YAu on ZnS(001)
functional: ML-r2SCAN meta-GGA
interface energy per unit area: -1.3 J/m^2

yttrium hafnium nickel arsenide YHfNi$_2$As$_2$ in P6$_3$/mmc, No. 194
functional: ML-r2SCAN meta-GGA
estimated E$_g$: 0.0 eV